# A fitted model's guesses for known or invented materials (not calculations)

La$_{2}$SnO$_{5}$ in C2/c; ML-DFT (r2SCAN); ion-clamped dielectric constant: 4.1
glassy Ge$_{10}$Sb$_{14}$Te$_{76}$; ML-r2SCAN+rVV10 (remark: a learned potential made the glass); E-modulus: 21 GPa
TiV$_{3}$ in Immm, (112) face; ML-RPBE; E$_{ads}$(O) from RPBE: -2.7 eV
RbHfF$_{5}$ in Cmce, scandium incorporated on the hafnium sublattice; ML-hybrid DFT (HSE06) (remark: further charges may be stable); (+/0) donor level above the valence band: 0.7 eV